Machine-learning estimates, not calculations

compound & functional & remark & work of separation [J/m²] \\
\hline
Ag₂F(011̄1)/Bi(0001) junction & ML-predicted r2SCAN+rVV10 & - & 0.73 \\
Ru(101̄0)/LiF(100) junction & ML-predicted r2SCAN+rVV10 & this method failed a lab check: work of separation & 0.62 \\
Cs₂TeBr₆(100)/Bi₂SiO₅(100) junction & ML-predicted r2SCAN+rVV10 & - & 0.33 \\
Im-3m W(110) on Fm-3m LiBr(100) & ML-predicted r2SCAN+rVV10 & this method failed a lab check: work of separation & 0.44 \\
BaAg₂(011)/AlNbO₄(110) junction & ML-predicted r2SCAN+rVV10 & this method failed a lab check: work of separation & 0.99 \\
NbIr₃(100)/CaZnF₄(001) junction & ML-predicted r2SCAN+rVV10 & this method failed a lab check: work of separation & 2.02 \\
BaNbO₃(100)/AgLaOS(102) junction & ML-predicted r2SCAN+rVV10 & this method failed a lab check: work of separation & 1.58 \\
TiGe₂(010)/Cu₆Sn₅(110) junction & ML-predicted r2SCAN+rVV10 & - & 1.83 \\
Pt(110)/BeTe(111)B junction & ML-predicted r2SCAN+rVV10 & this method failed a lab check: work of separation & 2.47 \\
TbTe(100)/BAsO₄(100) junction & ML-predicted r2SCAN+rVV10 & this method failed a lab check: work of separation & 1.43 \\
MgPd(100)/CuAl(001) junction & ML-predicted r2SCAN+rVV10 & - & 3.31 \\
Fm-3m TaC(100) on R-3m RbDyS2(11-20) & ML-predicted r2SCAN+rVV10 & this method failed a lab check: work of separation & 0.89 \\
Sr₃SnO(100)/Pd₇Se₄(100) junction & ML-predicted r2SCAN+rVV10 & - & 2.22 \\
Pa(110)/TmAu(110) junction & ML-predicted r2SCAN+rVV10 & - & 2.82 \\
TiAl₃(001)/HfSi₂(001) junction & ML-predicted r2SCAN+rVV10 & - & 3.33 \\
AlTi₄N₃(0001)/Ti₅Al₂C₃(0001) junction & ML-predicted r2SCAN+rVV10 & - & 4.84 \\